Q: What does ML-r2SCAN+rVV10 give for a film of Ruddlesden-Popper Ca₃Ti₂O₇(100) on monoclinic Zn₃Mo₂O₉(001) (remark: this method failed a lab check)?
A: The work per unit area to separate the interface into two free surfaces is 1.21 J m-2.

Task: estimate the ML-r²SCAN result for a neutral Zn vacancy in Ag3Zn (space group Cmce) (Zn-rich).
Answer: formation energy E_f 0.86 eV